Machine-learning estimates, not calculations

ML-predicted HSE06 gives the S_O-Be_i complex in monoclinic HfO2 (remark: shallow levels aren't counted) a thermodynamic charge transition level (+6/+4) from the valence band of 1.09 eV.